Estimated by a model fitted to DFT

{"formula": "tetragonal MoO2(100) with a TaSi2(0001) overlayer", "xc": "surrogate r²SCAN+rVV10", "W_sep [J m⁻²]": 2.05}
{"formula": "Pnma BaCO3(101) on I4/mmm Ba4Sb2O(001)", "xc": "surrogate r²SCAN+rVV10", "W_sep [J m⁻²]": 0.91}
{"formula": "Nd(0001) with a TbMg(100) overlayer", "xc": "surrogate r²SCAN+rVV10", "W_sep [J m⁻²]": 1.81}
{"formula": "MgAg(110) with a Ti3Al(10-10) overlayer", "xc": "surrogate r²SCAN+rVV10", "W_sep [J m⁻²]": 2.7}